CoNiRhIr intermetallic in Imm2, orthorhombic was studied in ML-r2SCAN meta-GGA, where its formation energy equals 0.03 eV per atom.
Na7Ho7Ga2Ge7O31 in Pnma was studied in ML-r2SCAN meta-GGA, where its bulk modulus equals 109 GPa.